Learned estimates of DFT results (not simulated directly).

Task: estimate the ML-r²SCAN result for a-SiO2/(C,Ca)O_x/a-HfO2 (C:Ca = 50:50 in the interlayer) (remark: a learned potential made the glass; this method failed a lab check; the HfO2 is largely crystalline).
Answer: threshold voltage shift -0.766 V

Task: estimate the ML-r²SCAN result for a-SiO2/(Li,Hg)O_x/a-HfO2 (Li:Hg = 50:50 in the interlayer) (remark: a learned potential made the glass; this method failed a lab check; the HfO2 is largely crystalline).
Answer: threshold voltage shift -0.958 V